Estimated by a model fitted to DFT

4H-silicon carbide (space group P63mc), beryllium-on-carbon substitution adjacent to the lithium interstitial | ML-estimated HSE06 hybrid DFT | binding energy Eb (EF at the VBM, energy cost of separating the pair) 0.64 eV